# ML estimates for materials that may not exist (not simulated directly)

Within ML-r2SCAN+U, PbMn(SO<sub>4</sub>)<sub>2</sub> (P4<sub>2</sub>/m) is found to have a vibrational free energy (50 K) of 85.8 meV/atom.

the calcium titanium oxide Ca<sub>2</sub>Ti<sub>3</sub>O<sub>8</sub> (P6<sub>3</sub>mc) was studied in ML-r2SCAN, where its vibrational free energy (50 K) equals 67.9 meV/atom.

Within ML-r2SCAN, the La-Cu-Ir compound LaCu<sub>4</sub>Ir (F-43m) is found to have a vibrational free energy (50 K) of 24.2 meV/atom.

the magnesium mercury telluride Mg<sub>2</sub>HgTe<sub>3</sub> (Cc) was studied in ML-r2SCAN+rVV10, where its vibrational free energy (50 K) equals 22.8 meV/atom.

Within ML-r2SCAN, ordered Zn<sub>0.5</sub>Hg<sub>0.5</sub>S (I-42d) is found to have a vibrational free energy (50 K) of 31.6 meV/atom.

Within ML-r2SCAN+U, VGa<sub>4</sub>Ni<sub>3</sub>GeO<sub>15</sub> (C2) is found to have a vibrational free energy (50 K) of 74.2 meV/atom.

SrCu<sub>2</sub>SiSeS<sub>3</sub> (P1) was studied in ML-r2SCAN, where its vibrational free energy (50 K) equals 36.3 meV/atom.

Within ML-r2SCAN, the vanadium hafnium oxide V<sub>5</sub>Hf<sub>3</sub>O<sub>12</sub> (P-62m) is found to have a vibrational free energy (50 K) of 68.0 meV/atom.

Within ML-r2SCAN, the lithium plutonium vanadium oxide Li<sub>5</sub>PuV<sub>6</sub>O<sub>15</sub> (C2/m) is found to have a vibrational free energy (50 K) of 69.8 meV/atom.

Within ML-r2SCAN+rVV10, the Bi-Ta-Ti compound BiTaTi<sub>4</sub> (P-6m2) is found to have a vibrational free energy (50 K) of 31.0 meV/atom.

Within ML-r2SCAN+rVV10, MgInGaTe4 (I-4) is found to have a vibrational free energy (50 K) of 22.4 meV/atom.

YIr7 (Fm-3m) was studied in ML-r2SCAN, where its vibrational free energy (50 K) equals 25.1 meV/atom.

scheelite-type EuVO<sub>4</sub> was studied in ML-r2SCAN, where its vibrational free energy (50 K) equals 69.2 meV/atom.

the strontium cobalt nitride Sr<sub>6</sub>CoN<sub>5</sub> (P6<sub>3</sub>/mcm) was studied in ML-r2SCAN, where its vibrational free energy (50 K) equals 43.1 meV/atom.

Mg<sub>2</sub>SiO<sub>4</sub> (Pnma) was studied in ML-r2SCAN+U, where its vibrational free energy (50 K) equals 87.1 meV/atom.

the Sr-Ca-Au-Bi compound SrCaAuBi (F-43m) was studied in ML-r2SCAN+rVV10, where its vibrational free energy (50 K) equals 12.9 meV/atom.